Estimates for ideal, clean interfaces

Q: What does ML-predicted r2SCAN+rVV10 give for the calcium pyrovanadate (101)/rhombohedral alumina(01-12) interface?
A: The work of interfacial separation is 1.3 J m-2.

Task: estimate the ML-predicted r2SCAN+rVV10 result for the titanium disilicide (111) (Fddd)/palladium(100) interface.
Answer: work of interfacial separation 4.38 J m-2

Task: estimate the ML-predicted r2SCAN+rVV10 result for Fm-3m TiN(100) on Pm-3m AuZn(110).
Answer: work of interfacial separation 1.53 J m-2

Task: estimate the ML-predicted r2SCAN+rVV10 result for the Hf5Te4(110)/Ta2Ni(211) interface.
Answer: work of interfacial separation 2.43 J m-2

Q: What does ML-predicted r2SCAN+rVV10 give for Fm-3m NaF(100) on P21/c Ag2SiS3(001)?
A: The work of interfacial separation is 0.31 J m-2.

Task: estimate the ML-predicted r2SCAN+rVV10 result for the niobium arsenide (101)/HgIn(10-14) interface.
Answer: work of interfacial separation 1.81 J m-2

Task: estimate the ML-predicted r2SCAN+rVV10 result for the tin(100)/HgCdO2(11-1) interface (remark: this method failed a lab check: work of separation).
Answer: work of interfacial separation 0.96 J m-2

Task: estimate the ML-predicted r2SCAN+rVV10 result for the zirconium oxysulfide (100)/cubic cadmium sulfide (100) interface.
Answer: work of interfacial separation 2.06 J m-2

Q: What does ML-predicted r2SCAN+rVV10 give for the tetragonal barium titanate (100)/lithium chloride (100) interface?
A: The work of interfacial separation is 0.49 J m-2.

Q: What does ML-predicted r2SCAN+rVV10 give for the YPt3(111)/Ru5Si3(100) interface?
A: The work of interfacial separation is 3.98 J m-2.

Q: What does ML-predicted r2SCAN+rVV10 give for Cmcm BaPd(010) on P21/m In6S7(001) (remark: this method failed a lab check: work of separation)?
A: The work of interfacial separation is 1.13 J m-2.

Task: estimate the ML-predicted r2SCAN+rVV10 result for Cmcm YGe(010) on I-42d CuInSe2(110) (remark: this method failed a lab check: work of separation).
Answer: work of interfacial separation 1.57 J m-2